# Output of a DFT surrogate

Tb₂SrTe₄ (space group #62), (210) facet
functional: ML-r2SCAN
energy of adsorption of OH (r²SCAN meta-GGA): -0.34 eV

In₂Ti₆Ge (space group #189), (101̄0) facet
functional: ML-r2SCAN
energy of adsorption of HCOO (r²SCAN meta-GGA): -3.88 eV

BiSb (space group Fm-3m), (100) surface
functional: ML-RPBE
ΔE_N (RPBE): 1.97 eV

Te₈Co (space group #139), (110) facet
functional: ML-RPBE
ΔE_H (RPBE): 0.32 eV

LaGe₃ (space group #166), (0001) facet
functional: an ML model of the study of adsorption in HSE06+D4 (starting from r2SCAN's structures)
ΔE_H* (HSE06+D4): 0.06 eV

La₄CO₃ (space group #65), (221) facet
functional: an ML model of the study of adsorption in HSE06 (starting from r2SCAN's structures)
HSE06 adsorption energy of CO: -1.57 eV

CoBa₂As₂ (space group #72), (101) facet
functional: ML-r2SCAN
energy of adsorption of NH₃ (r²SCAN meta-GGA): -0.70 eV

Ti₆BeN₄ (space group #12), (101̄) facet
functional: ML-r2SCAN
O adsorption energy (r2SCAN): -3.08 eV

Ag₂Te (space group #164), (202̄1) facet
functional: an ML model of the study of adsorption in HSE06 (starting from r2SCAN's structures)
HSE06 adsorption energy of CO: -0.13 eV

Zn₂OSe (space group #115), (112) facet
functional: an ML model of the study of adsorption in HSE06 (starting from r2SCAN+rVV10's structures)
HSE06 adsorption energy of S: 0.67 eV

Zn₄Au₅Pd (space group #123), (109) facet
functional: ML-RPBE
ΔE_H (RPBE): 0.11 eV

Ni5AsTe2 (space group I4/mmm), (411) surface
functional: ML-r2SCAN
energy of adsorption of OOH (r²SCAN meta-GGA): 3.94 eV

Ta₅TiB₁₂ (space group #166), (112̄0) facet
functional: ML-RPBE
COOH adsorption energy (RPBE): -1.55 eV

Ti₄NbSe₈ (space group #216), (100) facet
functional: ML-RPBE
ΔE_H (RPBE): 0.43 eV

Tc₂Zr₃C₅ (space group #166), (101̄4) facet
functional: ML-RPBE
ΔE_H (RPBE): -0.43 eV

AuBi₁₄Fe₇YO₃₀ (space group #2), (011̄) facet
functional: ML-RPBE
ΔE_Cl (RPBE): -0.86 eV

SnThTe (space group #139), (001) facet
functional: ML-RPBE
OH adsorption energy (RPBE): -0.48 eV

Ti₂RbSe₄ (space group #164), (011̄2) facet
functional: ML-RPBE
ΔE_H (RPBE): 0.39 eV

Ti2InN (space group P63/mmc), (10-10) surface
functional: ML-BEEF-vdW, on RPBE's structures
BEEF-vdW hydrogen adsorption energy E_ads: -0.40 eV

Sn₄MgTe₅ (space group #166), (0001) facet
functional: ML-r2SCAN
energy of adsorption of OH (r²SCAN meta-GGA): 0.30 eV

AlBeTa₄ (space group #97), (101) facet
functional: ML-RPBE
ΔE_O (RPBE): -2.41 eV

TiB2 (space group P6/mmm), (10-11) surface
functional: ML-RPBE
OH adsorption energy (RPBE): -1.29 eV

AlRu₄Si₃ (space group #123), (001) facet
functional: an ML model of the study of adsorption in HSE06 (starting from r2SCAN's structures)
HSE06 adsorption energy of OH: -0.46 eV

Ti5NbCo4 (space group P4/mmm), (001) surface
functional: ML-RPBE
OH adsorption energy (RPBE): -1.77 eV

DyB₂C₂ (space group #127), (211) facet
functional: ML-r2SCAN
energy of adsorption of OOH (r²SCAN meta-GGA): 1.23 eV

Ba₂SiSb₆ (space group #15), (111) facet
functional: ML-RPBE
ΔE_Cl (RPBE): -1.14 eV

Sn₂Ge (space group #12), (311) facet
functional: ML-BEEF-vdW, on RPBE's structures
BEEF-vdW hydrogen adsorption energy E_ads: -0.07 eV

Re₂FeGa₃ (space group #225), (210) facet
functional: ML-RPBE
ΔE_H (RPBE): -0.43 eV

Ga₄Y₃ (space group #63), (010) facet
functional: ML-RPBE
ΔE_O (RPBE): -1.64 eV

Rh₅Co₄ (space group #139), (103) facet
functional: ML-RPBE
COOH adsorption energy (RPBE): -0.79 eV

Nb₂PrO₆ (space group #162), (0001) facet
functional: ML-RPBE
ΔE_S (RPBE): -0.95 eV

Sn₃Ga₅La₂ (space group #65), (010) facet
functional: an ML model of the study of adsorption in HSE06 (starting from r2SCAN's structures)
HSE06 adsorption energy of CO: -0.33 eV